Estimated by a model fitted to DFT

## monoclinic ZrO2, vacancy on the O site next to a V_Zr vacancy
estimated HSE06 results
binding energy (positive if they attract) (v_O(+2) + v_Zr(-4) → v_O–v_Zr(-2)): 3.08 eV

## theta-Al2O3 (space group C2/m), Cl on O's site next to F on O's site
estimated HSE06 results
binding energy (positive if they attract) (Cl_O(+1) + F_O(+1) → Cl_O–F_O(+2)): -0.28 eV

## zinc-blende GaAs, Cu on Ga's site next to Mo on Ga's site
ML-predicted HSE06 results
binding energy associated with Cu_Ga(-1) + Mo_Ga(+1) → Cu_Ga–Mo_Ga(0): 0.82 eV

## m-HfO2, B_Hf-Sr_Hf pair
ML-predicted HSE06 results
defect-pair binding energy for B_Hf(-1) + Sr_Hf(-2) → B_Hf–Sr_Hf(-3): 0.58 eV

## Ga2O3 (space group C2/m), interstitial He diffusion, β-phase, charge +2
ML-r2SCAN results
activation energy for migration: 0.91 eV

## HfZrO4 (space group Pc), 1NN complex of one Ti atom in place of a host Zr atom with Y on the Hf sublattice, an ordered alloy
estimated HSE06 results
remark: shallow levels aren't counted
thermodynamic -1/-2 level above the valence band: 3.99 eV

## wurtzite GaN, Cu on the Ga site paired with Ge at a Ga site
ML-estimated HSE06 results
remark: shallow levels aren't counted
E(0/-1) − E_VBM: 1.34 eV

## Ge-I, vanadium at an interstitial site adjacent to a monovacancy
ML-estimated HSE06 results
binding energy (positive means attraction) for (V(Ge)–vanadium(i))[−2] formed from V(Ge)[−3] + vanadium(i)[+1]: 2.58 eV